ML estimates for known or invented materials (not calculations).

When ScAsS3 in Cm (at 300 K) is calculated with ML-r2SCAN, the lattice thermal diffusivity is 2.5 mm²/s.